Estimated by a model fitted to DFT

Task: estimate the ML-estimated hybrid DFT (HSE06) result for a Se–Li defect pair (Se_{Si}–Li_{i}) in c-Si.
Answer: pairing energy (positive means attraction) for neutral pair from neutral constituents 0.54 eV